Surrogate-model predictions for possibly hypothetical materials (not calculations)

a-Zn-Zr-Ta-O (cation ratio Zn:Zr:Ta = 70:23:7); ML-r2SCAN+rVV10 (remark: a learned potential made the glass); Young's modulus: 102 GPa
MgBi2O(PO4)2 (space group Pnma); ML-r²SCAN; hole mass: 2.50 m_e
amorphous Al38Ta33Si29 oxide; ML-r²SCAN (remark: a learned potential made the glass); formation energy: -2.99 eV/atom
Im-3m Ta(111) on I-42d ZnGeP2(110); ML-r2SCAN+rVV10 (remark: this method failed a lab check); work of separation: 3.54 J/m²
interface between erbium dihydride and cadmium telluride (001); ML-r2SCAN with HSE06 band edges (remark: this method failed a lab check; 4f levels left out); electron barrier: 0.02 eV
tellurium dioxide (101) covered by ruthenium(0001); ML-r2SCAN+rVV10 (remark: this method failed a lab check); work of separation: 1.49 J/m²
Ba(110) on KBr(001) (rock salt structure); ML-r2SCAN+rVV10 with HSE06 band edges; electron barrier: 0.51 eV
FeIr5Al6(311) slab (space group Cmmm); ML-r²SCAN; work function: 4.92 eV
B2SbS2O3F19 (space group P21); ML-r2SCAN+rVV10; bulk modulus: 12.3 GPa
Ti6Te2C3S4 (space group P-4m2); ML-r²SCAN; predicted band gap: 0.00 eV
Ti8Si15RuO48(01-1) slab (space group P1); ML-r²SCAN; surface energy: 0.81 J/m²
cobalt-tantalum-boron metallic glass (74 at.% Co, 17 at.% Ta and 9 at.% B); ML-r²SCAN (remark: a learned potential made the glass); formation energy: 0.04 eV/atom
amorphous SiO2/HfO2 stack with an oxide layer whose cations are 50% magnesium and 50% titanium; ML-r²SCAN (remark: a learned potential made the glass; this method failed a lab check; the HfO2 is largely crystalline); threshold shift: -0.180 V
Rh2AgZn3(131) slab (space group Cmmm); ML-r²SCAN; work function: 4.66 eV
monolayer SnSe2 on ZrSiSe; ML-r2SCAN+rVV10 with HSE06 band edges (remark: this method failed a lab check); electron barrier: 0.21 eV
TaIr3Pd2 (space group P-3m1); ML-r²SCAN; shear modulus: 130 GPa
SrMnF4 (space group I41/a), (100) surface, from the bulk band edges; ML-HSE; ionization potential: 7.50 eV
Hf3Fe2Ag (space group P4/mmm), (101) surface; ML-r²SCAN; work function: 3.73 eV
bismuth-II, isolated Si solute atom; ML-r2SCAN+rVV10; heat of solution from its element: 1.05 eV
interface between Pd3B and N-terminated diamond(001); ML-r2SCAN with HSE06 band edges (remark: this method failed a lab check); electron barrier: 3.23 eV
I4/mmm Rb2CaH4(001) on I41md NbP(101); ML-r2SCAN+rVV10 (remark: this method failed a lab check); work of separation: 0.94 J/m²
a-Ta-Te-Ti-O (cation ratio Ta:Te:Ti = 56:28:16); ML-r²SCAN (remark: a learned potential made the glass); static dielectric constant: 20.9
RaZr2F10 (space group C2/c), F vacancy defect (Vac_F); ML-HSE (remark: further charges may be stable); transition level above valence band (+1/0): 7.31 eV
GeGaSi(011) slab (space group P2/c); ML-r²SCAN; adsorption energy of H by r2SCAN: -0.46 eV